Approximate values from a learned model (not simulated directly).

formula  symmetry  case  functional  remark  result
tetragonal Ba₄As₂O(001) grown on cubic InP(100)  -  -  ML-r2SCAN+rVV10 with HSE06 band edges  -  valence offset (film less substrate) 0.46 eV
YLa₃O₆  Cmc2₁  Cl_O, at the allowed chemical potentials that minimize its formation energy  ML-r2SCAN with HSE06 band edges  further charges may be stable  formation energy with Fermi level in mid gap -0.11 eV